Machine-learning estimates, not calculations

{"compound": "film of Ce(111) on anatase-structured TiO2(101)", "method": "ML-r2SCAN+rVV10", "remark": "this method failed a lab check: a work of adhesion's change between two substrates", "work of separation (WoS) [J m-2]": 2.23}